Rough figures, taken from calculations and perturbed at random

Task: estimate the approximate HSE06 result for a complex of Ba on the Hf site and S at an O site in monoclinic HfO2 (remark: Ba_Hf–S_O(+4) may not be converged).
Answer: energy of the +4/+2 transition above the valence band top 1.81 eV